Compound	Space group	Theory	Result
InAgBaF6	P4_2nm	ML-HSE	high-frequency dielectric constant ε_∞ 2.21
Sr2InAlTe5	Cmc21	ML-r²SCAN	r2SCAN-calculated ε_inf 7.98
Ca3PbS4	I-43m	ML-HSE06, on the structure from r2SCAN	ion-clamped dielectric constant from the HSE06 hybrid functional 5.70
magnesium iodide	P-3m1	ML-r²SCAN	r2SCAN-calculated ε_inf 3.96
TeSe	P2_12_12_1	ML-HSE	high-frequency dielectric constant ε_∞ 10.5
LiNiCrP2O8	Cm	ML-r2SCAN+U and HSE06	high-frequency dielectric constant ε_∞ 3.16
rubidium scandium double tungstate	P-3m1	ML-r2SCANh	high-frequency dielectric constant ε_∞ 2.79
α-spodumene (AlLiSi2O6)	-	ML-HSE	high-frequency dielectric constant ε_∞ 2.70
Ni2Fe7In14Sc7Ba3O47	R3	ML-r2SCAN+U and HSE06	high-frequency dielectric constant ε_∞ 4.42
BaMn(AsO4)2	C2/m	ML-HSE	high-frequency dielectric constant ε_∞ 3.65
Ga2Mn2O5	Pna2_1	ML-r2SCAN and HSE06	high-frequency dielectric constant ε_∞ 3.61
ordered Rb1.5Na0.5BeF4	P-3m1	ML-r²SCAN	high-frequency dielectric constant ε_∞ 1.96